Rough figures, taken from calculations and perturbed at random.

Within approximate HSE06, the E_bind (neutral defects, energy cost of separating the pair) for Ga on Zr's site next to N on O's site in monoclinic ZrO2 (P21/c) comes to 2.20 eV.
Turning to Al on Zr's site next to La on Hf's site in HfZrO4 (Pc, an ordered alloy) (remark: the host may rearrange around Al_Zr–La_Hf(0)), the approximate r2SCAN (0/2-) transition level above the valence band amounts to 0.43 eV.
If approximate HSE06 (Ansatz, on a learned potential's structure, mesh ang: 32) is used for a Σ3(111) grain boundary in Cu with substitutional O at the tight site (7-fold supercell), the resulting segregation energy per point defect is -0.2 eV.
Our approximate r²SCAN+rVV10 with HSE06 band edges estimate of the hole Schottky barrier for WO₃(001) with an Al(100) overlayer (remark: this method failed a lab check: a barrier's change between two metals on one substrate) is about 2.2 eV.
In the approximate r²SCAN+rVV10 with HSE06 band edges description of P42/nmc ZrO2(001) on I4/mmm Sr2TiO4(001), the valence band offset (ZrO₂ relative to Sr₂TiO₄) is -1.59 eV.
What does approximate r2SCAN give for the migration energy (E_m) parallel to [1 0 0] of the Si–vacancy pair moving on the Hf sublattice in HfO₂ (hafnium oxide) (Pca2₁, polar orthorhombic, charge state -4)? 3.53 eV.
Our approximate r²SCAN (Ansatz, on a learned potential's structure, mesh ang: 32) estimate of the segregation energy per point defect for a Σ13(510) Mo grain boundary with O at interstitial site 1 is -2.2 eV.
Evaluating the migration energy (E_m) parallel to [0 1 0] for the F–vacancy pair moving on the O sublattice in Ga₂O₃ (gallium oxide) (C2/m, β-phase, charge state +3) (remark: The guest and the vacancy have formal charges of one sign, so they may repel, and be kept together only by the definition) with approximate HSE06 gives 1.54 eV.
Approximate r2SCAN predicts the energy at the Ge site in the second atomic layer of Si₀.₅Ge₀.₅ relative to the main interface site for Bi in place of Ge or Si at the interface of Si0.5Ge0.5 on Si(110) (1.19×10¹⁴ per cm²) (remark: the alloy is an ordered stand-in) to be about 0.02 eV.
